Approximate values: calculated results with some random noise added.

If you need the change in the band discontinuities ΔEv and ΔEc (In0.5Ga0.5P minus GaAs) for Sb_As or Sb_P at the In0.5Ga0.5P/GaAs(001) interface (1.56×10¹⁴/cm²), approximate r²SCAN gives about -0.01 eV.
Entry for substitutional N on Ge or Si sites at the Si0.75Ge0.25/Si(110) interface (1.19×10¹⁴/cm²) (remark: another sort of site lies lower; the alloy is an ordered stand-in): approximate r²SCAN change in the band discontinuities (Si0.75Ge0.25 minus silicon) = about 0.00 eV.
In the approximate HSE06 description of tin replacing germanium or silicon at the interface between the Ge layer and the Si0.25Ge0.75(001) substrate (1.59×10¹⁴/cm²) (remark: the alloy is an ordered stand-in), the shift of ΔEv and ΔEc (Ge − Si0.25Ge0.75) is -0.01 eV.
When B in place of Al or Ga at the interface of Al0.5Ga0.5As on GaAs(001) (0.78×10¹⁴ per cm²) is treated with approximate r²SCAN, the change in the band discontinuities ΔEv and ΔEc (Al0.5Ga0.5As minus GaAs) is about 0.02 eV.
Within approximate r²SCAN, the change in the band discontinuities ΔEv and ΔEc (In0.25Ga0.75N minus GaN) for Sc_Ga or Sc_In at the In0.25Ga0.75N/GaN(0001) interface (2.85×10¹⁴/cm²) (remark: a nearly equal site gives another shift) comes to about 0.13 eV.
The approximate HSE06 value of the shift of ΔEv and ΔEc (Si − Si0.75Ge0.25) for Pb substituting for Ge or Si at the Si/Si0.75Ge0.25(001) interface (1.66×10¹⁴/cm²) (remark: the alloy is an ordered stand-in) is 0.0 eV.
Q: What is the approximate r²SCAN change in the band discontinuities ΔEv and ΔEc (Al0.25Ga0.75N minus GaN) for an interstitial hydrogen atom at the interface of Al0.25Ga0.75N grown on (0001)-oriented GaN (2.85×10¹⁴/cm²)? A: -0.08 eV.
For substitutional Sn on Ge or Si sites at the Si0.5Ge0.5/Si(001) interface (1.69×10¹⁴/cm²) (remark: the alloy is an ordered stand-in), the approximate r²SCAN change in the band discontinuities (Si0.5Ge0.5 minus silicon) is about 0.0 eV.
For P_As at the AlAs/GaAs(001) interface (1.56×10¹⁴/cm²), the change in the band discontinuities ΔEv and ΔEc (AlAs minus GaAs) at the approximate HSE06 level of theory is 0.00 eV.
Approximate r²SCAN change in the band discontinuities (Si0.5Ge0.5 minus silicon) for substitutional Sn on Ge or Si sites at the Si0.5Ge0.5/Si(001) interface (0.84×10¹⁴/cm²) (remark: the alloy is an ordered stand-in): 0.0 eV.
Density functional theory with approximate HSE06 puts the change in the band discontinuities ΔEv and ΔEc (In0.5Al0.5P minus In0.5Ga0.5P) for Sc in place of Al, Ga or In at the interface of In0.5Al0.5P on In0.5Ga0.5P(001) (1.55×10¹⁴ per cm²) at about 0.02 eV.
If approximate r²SCAN is used for Mn_Al or Mn_Ga at the AlN/GaN(0001) interface (2.85×10¹⁴/cm²) (remark: a nearly equal site gives another shift), the resulting change in the band discontinuities ΔEv and ΔEc (AlN minus GaN) is -0.17 eV.
Entry for GaP on Si(001) with Mg incorporated on Si sites at the interface (1.69×10¹⁴/cm²): approximate r²SCAN change in the band discontinuities (GaP minus silicon) = 0.5 eV.
Approximate r²SCAN puts the change in the band discontinuities ΔEv and ΔEc (Al0.25Ga0.75N minus GaN) for Mn_Al or Mn_Ga at the Al0.25Ga0.75N/GaN(0001) interface (2.85×10¹⁴/cm²) at about 0.13 eV.
Approximate r²SCAN predicts the change in the band discontinuities ΔEv and ΔEc (AlN minus GaN) for Sb in place of N at the interface of AlN on GaN(0001) (0.71×10¹⁴ per cm²) to be -0.07 eV.
Using approximate HSE06, we find that the change in the band discontinuities ΔEv and ΔEc (In0.25Ga0.75As minus GaAs) for Fe_Ga or Fe_In at the In0.25Ga0.75As/GaAs(001) interface (1.56×10¹⁴/cm²) is about 0.00 eV.
